Task: estimate the ML-DFT (r2SCAN) result for Al8Si2Pt2N (space group Pc, #7).
Answer: formation energy -0.57 eV atom⁻¹

Task: estimate the ML-r2SCAN+rVV10 result for amorphous Si60B21Co19 oxynitride with 42% N (remark: a learned potential made the glass).
Answer: Young modulus 115 GPa

Q: What does an ML model of the study of a defect (r2SCAN, against HSE06's band edges) give for a palladium interstitial in copper indium diselenide (CuInSe2) (space group I-42d, #122) (remark: further charges may be stable)?
A: The E_f(defect) at E_F = (E_V + E_C)/2 for the most favorable chemical potentials is 1.33 eV.

Task: estimate the ML-DFT (r2SCAN) result for Ir4Au4Ga (space group P-3m1).
Answer: formation energy 0.03 eV atom⁻¹

Task: estimate the ML-r2SCAN+rVV10 result for monoclinic tantalum diantimonide (20-1) grown on cubic lithium sulfide (110) (remark: this method failed a lab check).
Answer: work per unit area to separate the interface into two free surfaces 0.40 J m-2

Task: estimate the ML-hybrid DFT (HSE06) result for Al21.5Ti8.8Si8.1O52.3N9.2 glass (remark: a learned potential made the glass).
Answer: estimated electronic gap counting tail states 3.57 eV

Task: estimate the ML-DFT (r2SCAN) result for the silicon (111)/RuGa interface, with La segregation.
Answer: γ_int -0.42 J m-2

Task: estimate the ML-DFT (r2SCAN) result for AlZn2Re12Pt3 (space group P3m1, #156).
Answer: plasma frequency 3.08 eV

Q: What does ML-DFT (r2SCAN) give for Sr4ZrN4 (space group P-1)?
A: The lattice contribution to the thermal conductivity at 300 K (directional average, single isotope per element, r2SCAN + BTE) is 2.94 W m-1 K-1.

Q: What does ML-HSE06 on a learned potential's paths give for yttrium diffusion via vacancies in YAlN2 (space group P-4, #81) (ion charge: 3, path: the easiest)?
A: The diffusion barrier is 1.72 eV.

Q: What does ML-DD-RSH-CAM give for a lithium substitutional on cadmium in CdRaSn2As4 (space group I-4, #82) (remark: further charges may be stable)?
A: The acceptor level (0/-) above E_v is 0.00 eV.

Task: estimate the ML-DFT (r2SCAN) result for LaScK2 (space group P4/mmm, #123).
Answer: formation energy 0.17 eV atom⁻¹

Q: What does ML-r2SCAN+rVV10 give for BiCuPdSe3 (space group P212121)?
A: The average linear thermal expansion coefficient at 300 K is 10.6 ppm/°C.

Task: estimate the ML-DD-RSH-CAM result for antisite sulfur on the mercury sublattice in ordered Hg0.5Cd0.5S (space group Pmn21, #31) (remark: further charges may be stable).
Answer: donor level (+/0) above E_v 0.82 eV

Q: What does ML-r2SCAN+rVV10 with HSE06 band edges give for ML molybdenum ditelluride contacted by molybdenum (111) (remark: this method failed a lab check)?
A: The φ_Bn is 0.63 eV.

Task: estimate the ML-DFT (r2SCAN) result for Al22.7Hf19.3O29N29 glass (remark: a learned potential made the glass).
Answer: static relative permittivity ε_r 16.3

Q: What does ML-DFT (r2SCAN) give for TiTa3Co2 (space group Fmm2)?
A: The shear elastic modulus is 63 GPa.

Q: What does ML-r2SCAN+rVV10 give for two-layer Nb2RhS4 (remark: this method failed a lab check)?
A: The energy per unit area required to separate the layers is 0.411 J m-2.

Q: What does ML-r2SCAN with HSE06 band edges give for antisite gold on the yttrium sublattice in YBi7Au8O24 (space group Pm, #6) (remark: further charges may be stable)?
A: The acceptor level (0/-) above E_v is 1.19 eV.

Task: estimate the ML-r2SCAN+rVV10 result for HBe2GaTe4 (space group I-42m, #121).
Answer: conduction-band effective mass 0.38 m_0

Q: What does ML-HSE06 with spin–orbit coupling give for the HgZnS (25% Hg)/germanium interface grown on GaAs(001) (remark: this method failed a lab check)?
A: The electron barrier from the first layer into the second layer is 0.26 eV.

Task: estimate the ML-r2SCAN, quasi-harmonic to first order result for Ba4Cu2O7 (space group C2/m, #12).
Answer: r2SCAN-calculated average linear thermal expansivity at T = 300 K 12.8 ppm/°C

Q: What does ML-DFT (r2SCAN) give for RaPbO3 (space group Immm, #71)?
A: The bulk elastic modulus is 109 GPa.

Q: What does ML-HSE06 with spin–orbit coupling give for the In0.75Al0.25P0.75Sb0.25/gallium antimonide interface grown on GaSb(001) (remark: this method failed a lab check)?
A: The electron barrier from the first layer into the second layer is 0.23 eV.